formula & theory & remark & result \\
\hline
InAs$_{0.5}$Sb$_{0.5}$/In$_{0.25}$Al$_{0.125}$Ga$_{0.625}$As heterojunction on AlAs$_{0.125}$Sb$_{0.875}$(001) & ML-HSE06+SOC & this method failed a lab check & VBO (InAs$_{0.5}$Sb$_{0.5}$ − In$_{0.25}$Al$_{0.125}$Ga$_{0.625}$As) 0.3 eV \\
GaAs$_{0.8125}$P$_{0.1875}$/Si$_{0.25}$Ge$_{0.75}$ heterojunction on InP(001) & ML-HSE06+SOC & this method failed a lab check & VBO (GaAs$_{0.8125}$P$_{0.1875}$ − Si$_{0.25}$Ge$_{0.75}$) -0.4 eV \\
ZnSe/InAs heterojunction on In$_{0.75}$Al$_{0.25}$As(001) & ML-HSE06+SOC & this method failed a lab check & VBO (ZnSe − InAs) -0.7 eV \\
CdS$_{0.375}$Se$_{0.625}$/In$_{0.8125}$Al$_{0.1875}$As$_{0.5}$Sb$_{0.5}$ heterojunction on In$_{0.125}$Ga$_{0.875}$Sb(110) & ML-HSE06+SOC & this method failed a lab check & VBO (CdS$_{0.375}$Se$_{0.625}$ − In$_{0.8125}$Al$_{0.1875}$As$_{0.5}$Sb$_{0.5}$) -1.3 eV \\
Hg$_{0.5}$Zn$_{0.5}$Se/GaP heterojunction on GaAs(001) & ML-HSE06+SOC & this method failed a lab check & VBO (Hg$_{0.5}$Zn$_{0.5}$Se − GaP) 0.0 eV \\
Hg0.4375Mg0.5625S0.4375Te0.5625/GaSb on InAs0.875P0.125(001) & ML-HSE06+SOC & this method failed a lab check & VBO (Hg$_{0.4375}$Mg$_{0.5625}$S$_{0.4375}$Te$_{0.5625}$ − GaSb) -1.1 eV \\
ZnS/GaAs$_{0.25}$P$_{0.75}$ heterojunction on GaAs(001) & ML-HSE06+SOC & this method failed a lab check & VBO (ZnS − GaAs$_{0.25}$P$_{0.75}$) -1.1 eV \\
In$_{0.375}$Ga$_{0.625}$As$_{0.375}$P$_{0.625}$/In$_{0.125}$Ga$_{0.875}$As$_{0.875}$Sb$_{0.125}$ heterojunction on GaAs(001) & ML-HSE06+SOC & this method failed a lab check & VBO (In$_{0.375}$Ga$_{0.625}$As$_{0.375}$P$_{0.625}$ − In$_{0.125}$Ga$_{0.875}$As$_{0.875}$Sb$_{0.125}$) -0.5 eV \\
InAs$_{0.875}$P$_{0.125}$/In$_{0.5625}$Al$_{0.4375}$As heterojunction on InP(001) & ML-HSE06+SOC & this method failed a lab check & VBO (InAs$_{0.875}$P$_{0.125}$ − In$_{0.5625}$Al$_{0.4375}$As) 0.3 eV \\
In$_{0.0625}$Ga$_{0.9375}$Sb/GaSb heterojunction on GaSb(001) & ML-HSE06+SOC & this method failed a lab check & VBO (In$_{0.0625}$Ga$_{0.9375}$Sb − GaSb) 0.0 eV \\
MgS0.4375Se0.5625/MgS0.5Se0.375Te0.125 on InP(110) & ML-HSE06+SOC & this method failed a lab check & VBO (MgS$_{0.4375}$Se$_{0.5625}$ − MgS$_{0.5}$Se$_{0.375}$Te$_{0.125}$) -0.5 eV \\
InAs/MgS on InP(001) & ML-HSE06+SOC & this method failed a lab check & VBO (InAs − MgS) 2.3 eV \\
AlAs0.4375P0.5625/In0.625Al0.25Ga0.125P on InP(110) & ML-HSE06+SOC & this method failed a lab check & VBO (AlAs$_{0.4375}$P$_{0.5625}$ − In$_{0.625}$Al$_{0.25}$Ga$_{0.125}$P) 0.0 eV \\
Cd$_{0.0625}$Mg$_{0.9375}$Te/Hg$_{0.125}$Mg$_{0.875}$Te heterojunction on Cd$_{0.0625}$Mg$_{0.9375}$Te(001) & ML-HSE06+SOC & this method failed a lab check & VBO (Cd$_{0.0625}$Mg$_{0.9375}$Te − Hg$_{0.125}$Mg$_{0.875}$Te) -0.1 eV \\
MgS0.9375Se0.0625/GaAs0.4375Sb0.5625 on GaAs(110) & ML-HSE06+SOC & this method failed a lab check & VBO (MgS$_{0.9375}$Se$_{0.0625}$ − GaAs$_{0.4375}$Sb$_{0.5625}$) -2.5 eV \\
CdTe/InAs heterojunction on CdTe(001) & ML-HSE06+SOC & this method failed a lab check & VBO (CdTe − InAs) -0.3 eV \\
Al0.3125Ga0.6875As/Zn0.5625Mg0.4375S0.75Te0.25 on GaP(110) & ML-HSE06+SOC & this method failed a lab check & VBO (Al$_{0.3125}$Ga$_{0.6875}$As − Zn$_{0.5625}$Mg$_{0.4375}$S$_{0.75}$Te$_{0.25}$) 0.9 eV \\
In$_{0.4375}$Ga$_{0.5625}$As$_{0.9375}$Sb$_{0.0625}$/Hg$_{0.3125}$Zn$_{0.5625}$Cd$_{0.125}$S$_{0.125}$Se$_{0.875}$ heterojunction on InP(001) & ML-HSE06+SOC & this method failed a lab check & VBO (In$_{0.4375}$Ga$_{0.5625}$As$_{0.9375}$Sb$_{0.0625}$ − Hg$_{0.3125}$Zn$_{0.5625}$Cd$_{0.125}$S$_{0.125}$Se$_{0.875}$) 0.7 eV \\
GaAs0.125Sb0.875/Si0.09375Ge0.78125Sn0.125 on GaAs(001) & ML-HSE06+SOC & this method failed a lab check & VBO (GaAs$_{0.125}$Sb$_{0.875}$ − Si$_{0.09375}$Ge$_{0.78125}$Sn$_{0.125}$) 0.2 eV \\
GaAs$_{0.75}$P$_{0.25}$/In$_{0.3125}$Al$_{0.6875}$As$_{0.9375}$P$_{0.0625}$ heterojunction on GaAs(110) & ML-HSE06+SOC & this method failed a lab check & VBO (GaAs$_{0.75}$P$_{0.25}$ − In$_{0.3125}$Al$_{0.6875}$As$_{0.9375}$P$_{0.0625}$) 0.1 eV \\
InAs$_{0.875}$Sb$_{0.125}$/Hg$_{0.3125}$Zn$_{0.375}$Cd$_{0.3125}$Te heterojunction on CdTe(001) & ML-HSE06+SOC & this method failed a lab check & VBO (InAs$_{0.875}$Sb$_{0.125}$ − Hg$_{0.3125}$Zn$_{0.375}$Cd$_{0.3125}$Te) 0.2 eV \\
In$_{0.8125}$Ga$_{0.1875}$As/AlAs$_{0.3125}$P$_{0.375}$Sb$_{0.3125}$ heterojunction on GaP$_{0.375}$Sb$_{0.625}$(001) & ML-HSE06+SOC & this method failed a lab check & VBO (In$_{0.8125}$Ga$_{0.1875}$As − AlAs$_{0.3125}$P$_{0.375}$Sb$_{0.3125}$) 0.2 eV \\
ZnS$_{0.0625}$Te$_{0.9375}$/In$_{0.75}$Ga$_{0.25}$P heterojunction on InP(001) & ML-HSE06+SOC & this method failed a lab check & VBO (ZnS$_{0.0625}$Te$_{0.9375}$ − In$_{0.75}$Ga$_{0.25}$P) 0.4 eV \\
Al$_{0.25}$Ga$_{0.75}$As$_{0.6875}$P$_{0.3125}$/In$_{0.5}$Al$_{0.1875}$Ga$_{0.3125}$P heterojunction on GaAs(110) & ML-HSE06+SOC & this method failed a lab check & VBO (Al$_{0.25}$Ga$_{0.75}$As$_{0.6875}$P$_{0.3125}$ − In$_{0.5}$Al$_{0.1875}$Ga$_{0.3125}$P) 0.3 eV \\